Machine-learning estimates, not calculations

[surrogate r²SCAN+rVV10] Pt(001) on N-ended Ti3AlN(111) (antiperovskite structure) (remark: this method has passed no lab check, and failed one on pairs that react): ideal work of separation (W_sep) = 4.7 J/m²
[surrogate r²SCAN+rVV10] Mo3Al2C(110) [P4132] grown on yttrium diboride (11-20) [P6/mmm]: separation work = 3.8 J/m²
[surrogate r²SCAN+rVV10] Fd-3m Si(111) on F-43m ZnS(111)A: separation work = 1.5 J/m²
[surrogate r²SCAN+rVV10] tin dioxide (100) [P42/mnm] grown on ThNiSn(110) [F-43m]: separation work = 2.7 J/m²
[surrogate r²SCAN+rVV10] IrGe(011) [Pnma] grown on Ba2ZnBi2(011) [Ibam] (remark: this method failed a lab check: work of separation): separation work = 1.6 J/m²
[surrogate r²SCAN+rVV10] vanadium(100) [Im-3m] grown on iron monoboride (110) [Pnma]: separation work = 5.1 J/m²
[surrogate r²SCAN+rVV10] yttrium diboride (11-20) [P6/mmm] grown on titanium dioxide (112) [I41/amd] (remark: this method failed a lab check: work of separation): separation work = 2.1 J/m²
[surrogate r²SCAN+rVV10] barium selenide (100) [Fm-3m] grown on Ag2SiS3(001) [P21/c]: separation work = 0.7 J/m²
[surrogate r²SCAN+rVV10] Fm-3m Ni(100) on F-43m GaN(100) (remark: this method failed a lab check: work of separation): separation work = 4.4 J/m²
[surrogate r²SCAN+rVV10] YPt3(100) [Pm-3m] grown on cadmium telluride (100) [F-43m] (remark: this method failed a lab check: work of separation): separation work = 2.1 J/m²
[surrogate r²SCAN+rVV10] C2/m CoGe(001) on F-43m BN(100) (remark: this method failed a lab check: work of separation): separation work = 3 J/m²
[surrogate r²SCAN+rVV10] Pm-3m MgAu(100) on Cmcm HfGe2(021): separation work = 1.9 J/m²
[surrogate r²SCAN+rVV10] TaIr3(111) [Pm-3m] grown on MgB9N(0001) [R-3m] (remark: this method failed a lab check: work of separation): separation work = 5.5 J/m²
[surrogate r²SCAN+rVV10] magnesium dititanate (001) [Cmcm] grown on Rb2PtS2(013) [Immm]: separation work = 0.8 J/m²
[surrogate r²SCAN+rVV10] palladium diarsenide (100) [Pa-3] grown on Mo3B2(100) [P4/mbm]: separation work = 3.1 J/m²
[surrogate r²SCAN+rVV10] Nb3Au(110) [Pm-3n] grown on lead titanate (100) [P4mm] (remark: this method failed a lab check: work of separation): separation work = 2.7 J/m²
[surrogate r²SCAN+rVV10] Pm-3m YbIn(111) on Fm-3m Ir(111): separation work = 3.4 J/m²
[surrogate r²SCAN+rVV10] Ca3SiO(001) [Pnma] grown on calcium titanate (001) [Pnma]: separation work = 1 J/m²
[surrogate r²SCAN+rVV10] thorium monophosphide (100) [Fm-3m] grown on zinc antimonate (100) [P42/mnm] (remark: this method failed a lab check: work of separation): separation work = 3.1 J/m²
[surrogate r²SCAN+rVV10] tantalum nitride (100) [Fm-3m] grown on lanthanum monotelluride (100) [Fm-3m]: separation work = 1.4 J/m²
[surrogate r²SCAN+rVV10] vanadium phosphide (10-10) [P63/mmc] grown on tungsten mononitride (10-12) [P-6m2]: separation work = 3.6 J/m²
[surrogate r²SCAN+rVV10] rhenium(0001) [P63/mmc] grown on BST50(110) [I4mm] [perovskite (100)] (remark: this method failed a lab check: work of separation): separation work = 1.7 J/m²
[surrogate r²SCAN+rVV10] Ti2AlC(0001) [P63/mmc] grown on cesium bromide (110) [Pm-3m] (remark: this method failed a lab check: work of separation): separation work = 0.6 J/m²
[surrogate r²SCAN+rVV10] palladium diarsenide (110) [Pa-3] grown on silica(100) [P41212] (remark: this method failed a lab check: work of separation): separation work = 1.4 J/m²